formula  symmetry  case  theory  specific surface energy [J/m^2]
Zn2Ge7S16  I-42m  (110) surface  ML-r2SCAN  0.4